Estimates from a network trained on simulations for known or invented materials:

Within ML-r²SCAN+rVV10, the interface between Cu$_3$Au(111) and rock salt-type LiF(001) (remark: this method failed a lab check) is found to have a work of separation of 0.37 J/m².
Within ML-r²SCAN+rVV10, amorphous (SiO$_2$)$_{0.763}$(CaO)$_{0.206}$(La$_2$O$_3$)$_{0.031}$ (remark: a learned potential made the glass) is found to have a density of 2.76 g/cm³.
Within ML-r²SCAN+D3, amorphous Al$_{12}$Ge$_{33}$Si$_5$Se$_{50}$ (remark: a learned potential made the glass) is found to have a formation energy of -0.32 eV/atom.
Interstitial H in La3ScInBiO9 in P-1 was studied in ML-r²SCAN with HSE06 band edges (remark: further charges may be stable), where its transition level above valence band (+1/0) equals 2.87 eV.
The neutral $\mathrm{v_{P}}$ defect in NbP$_{12}$ in I4/mmm, #139 (P-rich) was studied in ML-r²SCAN, where its formation energy equals 0.72 eV.
Within ML-r²SCAN+rVV10, bilayer WLi2Se4 (remark: this method failed a lab check) is found to have a work of separation of 0.212 J/m².
Fe$_4$NiO$_{16}$W$_3$ in C2, #5 was studied in ML-HSE06, where its estimated band gap equals 2.98 eV.
amorphous Si57Co30B13 oxide was studied in ML-r²SCAN (remark: a learned potential made the glass), where its static dielectric constant equals 5.16.
the AuCu$_3$–Si(100) interface, with interfacial Be was studied in ML-r²SCAN with HSE06 band edges (remark: this method failed a lab check), where its electron barrier equals 0.59 eV.
TiAl(101) on CuAlO2(01−12) (delafossite structure) was studied in ML-r²SCAN+rVV10 (remark: this method failed a lab check), where its work of separation equals 1.85 J/m².
amorphous SiO2/HfO2 with an oxide layer of 75% Na and 25% Be was studied in ML-r²SCAN (remark: a learned potential made the glass; this method failed a lab check; the HfO2 is largely crystalline), where its threshold shift equals -1.317 V.
Ba$_2$HfNi$_2$P$_{10}$ in P3m1, #156 was studied in ML-r²SCAN, where its plasma frequency equals 1.84 eV.
AuI$_2$K$_5$O$_2$ in Pbam, #55 was studied in ML-r²SCAN+rVV10, where its electron effective mass equals 0.78 electron masses.
Within ML-HSEsol, Cl$_4$GdI$_8$K$_5$Sn in P-3m1, #164 (remark: without LO-TO splitting) is found to have a highest zone-center phonon of 251 cm⁻¹.
Rb2CoCl4 in Pnma was studied in ML-r²SCAN+U+rVV10, where its estimated band gap equals 3.65 eV.
Within ML-r²SCAN+rVV10, Bi$_2$Cs$_4$O$_5$ in Cm, #8 is found to have an electron effective mass of 1.66 electron masses.
Within ML-r²SCAN, HfOs on Si(111), with segregated Li is found to have an interface energy of 0.79 J/m².
Fe$_{74}$Zn$_{17}$Nb$_5$Si$_4$ glass was studied in ML-r²SCAN (remark: a learned potential made the glass), where its formation energy equals 0.09 eV/atom.
Within ML-r²SCAN, amorphous Si$_{0.86}$Al$_{0.1}$Sc$_{0.04}$O$_{1.026}$N$_{0.603}$ (remark: a learned potential made the glass) is found to have a formation energy of -2.17 eV/atom.
Within ML-r²SCAN, Mg10NiN4 in F222 (remark: without LO-TO splitting) is found to have a highest zone-center phonon of 572 cm⁻¹.
Within ML-r²SCAN, HfRhCu in I4mm is found to have a bulk modulus of 176 GPa.
Within ML-r²SCAN, CuS$_2$Zn in Pna2$_1$, #33 (remark: without LO-TO splitting) is found to have a highest zone-center phonon of 343 cm⁻¹.
monolayer MoSSe (Se side down) on HfN(100) was studied in ML-r²SCAN+rVV10, where its unrelaxed work of separation equals 1.19 J/m².
Within ML-r²SCAN, amorphous Ge$_{23}$As$_{16}$Te$_{54}$Se$_7$ (remark: a learned potential made the glass) is found to have a static dielectric constant of 21.3.